# Surrogate-model predictions (not first-principles results)

With ML-r2SCAN+rVV10, we obtain for In3YLa in #63 a mean linear CTE at room temperature of 12.6 ppm/K.
Calculations on Ni3Zn2Li3O2 in #69 with ML-r2SCAN, quasi-harmonic to first order yield a direction-averaged linear expansion coefficient α_L(300 K) computed with the r2SCAN functional of 17.4 ppm/K.
With ML-r2SCAN+rVV10, quasi-harmonic to first order, we obtain for Al2Ca3K2NF17 in #2 a direction-averaged linear expansion coefficient α_L(300 K) computed with the r2SCAN functional of 23.5 ppm/K.
With ML-r2SCAN meta-GGA, we obtain for Rh2BaGe2 in #139 a mean linear CTE at room temperature of 11.3 ppm/K.
Calculations on ordered ScSb0.5P0.5 in #115 with ML-r2SCAN+rVV10 yield a mean linear CTE at room temperature of 8.8 ppm/K.
With ML-r2SCAN meta-GGA, we obtain for Co2Ge2O7 in C2/c a mean linear CTE at room temperature of 3.8 ppm/K.
With ML-r2SCAN meta-GGA, we obtain for Sc2CaSi2 in #64 a mean linear CTE at room temperature of 10.5 ppm/K.
With ML-r2SCAN meta-GGA, we obtain for YHfB3Bi in #164 a mean linear CTE at room temperature of 9.7 ppm/K.
With ML-r2SCAN meta-GGA, we obtain for TiSc6In6 in P6/mmm a mean linear CTE at room temperature of 12.6 ppm/K.
With ML-r2SCAN, quasi-harmonic to first order, we obtain for Mo2K6O9 in #225 a direction-averaged linear expansion coefficient α_L(300 K) computed with the r2SCAN functional of 24.0 ppm/K.
Calculations on MnRu4Al5 in P4/mmm with ML-r2SCAN, quasi-harmonic to first order yield a direction-averaged linear expansion coefficient α_L(300 K) computed with the r2SCAN functional of 8.5 ppm/K.
With ML-r2SCAN, quasi-harmonic to first order, we obtain for Sc5Ge2S3 in #12 a direction-averaged linear expansion coefficient α_L(300 K) computed with the r2SCAN functional of 11.3 ppm/K.
Calculations on BeP in #187 with ML-r2SCAN, quasi-harmonic to first order yield a direction-averaged linear expansion coefficient α_L(300 K) computed with the r2SCAN functional of 8.2 ppm/K.
Calculations on TiN in Fm-3m with ML-r2SCAN, quasi-harmonic to first order yield a direction-averaged linear expansion coefficient α_L(300 K) computed with the r2SCAN functional of 6.9 ppm/K.
Calculations on Na3SiS3 in #14 with ML-r2SCAN, quasi-harmonic to first order yield a direction-averaged linear expansion coefficient α_L(300 K) computed with the r2SCAN functional of 28.7 ppm/K.
Calculations on Ga3MgCe in #65 with ML-r2SCAN, quasi-harmonic to first order yield a direction-averaged linear expansion coefficient α_L(300 K) computed with the r2SCAN functional of 15.0 ppm/K.
Calculations on Ti5LuN4 in #12 with ML-r2SCAN, quasi-harmonic to first order yield a direction-averaged linear expansion coefficient α_L(300 K) computed with the r2SCAN functional of 6.5 ppm/K.
Calculations on Pt7Fe16Nb6 in #225 with ML-r2SCAN meta-GGA yield a mean linear CTE at room temperature of 8.5 ppm/K.
Calculations on AlSrLiSb2 in #10 with ML-r2SCAN+rVV10, quasi-harmonic to first order yield a direction-averaged linear expansion coefficient α_L(300 K) computed with the r2SCAN functional of 13.6 ppm/K.
With ML-r2SCAN meta-GGA, we obtain for GaNi4Si7 in #215 a mean linear CTE at room temperature of 9.4 ppm/K.
Calculations on BiNbO4 in Pnna with ML-r2SCAN meta-GGA yield a mean linear CTE at room temperature of 5.5 ppm/K.
Calculations on Co6B in Pmmn with ML-r2SCAN meta-GGA yield a mean linear CTE at room temperature of 11.7 ppm/K.
With ML-r2SCAN, quasi-harmonic to first order, we obtain for PtHfSb in #216 a direction-averaged linear expansion coefficient α_L(300 K) computed with the r2SCAN functional of 10.3 ppm/K.
Calculations on Sn3Al2La2 in #12 with ML-r2SCAN, quasi-harmonic to first order yield a direction-averaged linear expansion coefficient α_L(300 K) computed with the r2SCAN functional of 12.6 ppm/K.